Crystal; Theory; Remark; Work of separation [J/m²]
Co2Al9 (001) [P2_1/c]/NaCl (100) [Fm-3m] interface; ML-r2SCAN+rVV10; this method failed a lab check; 0.4
Cmc21 WP2(111) on I4/mmm Sr2ZnN2(001), fit 2; ML-r2SCAN+rVV10; this method failed a lab check; 1.3
Fe (100) [Im-3m]/MgTiO3 (10-14) [R-3] interface; ML-r2SCAN+rVV10; this method failed a lab check; 1.4
GeSb2Te4 (0001) [R-3m]/ThGeO4 (101) [I4_1/amd] interface; ML-r2SCAN+rVV10; this method failed a lab check; 0.4
Cr3C2 (001) [Pnma]/PtS (101) [P4_2/mmc] interface; ML-r2SCAN+rVV10; this method failed a lab check; 3.1
Y5Si3 (0001) [P6_3/mcm]/Al2O3 (0001) [R-3c] interface; ML-r2SCAN+rVV10; this method failed a lab check; 2.3
CaZn2As2 (10-11) [P-3m1]/AlInP2 (100) [P-4m2] [zincblende (110)] interface, fit 2; ML-r2SCAN+rVV10; this method failed a lab check; 0.6
P4/mmm TiAl(101) on Cmc21 Si2N2O(110), fit 2; ML-r2SCAN+rVV10; this method failed a lab check; 2.4
LaAsTe (001) [Pnma]/As2Se3 (010) [P2_1/c] interface; ML-r2SCAN+rVV10; this method failed a lab check; 0.6
Fm-3m Au(100) on Fm-3m YB12(100); ML-r2SCAN+rVV10; this method failed a lab check; 2.8
P63/mcm Nb5N6(0001) on Fm-3m K2Te(111); ML-r2SCAN+rVV10; this method failed a lab check; 0.9
TaNi2 (110) [I4/mmm]/Ag (100) [Fm-3m] interface; ML-r2SCAN+rVV10; this method failed a lab check; 2.9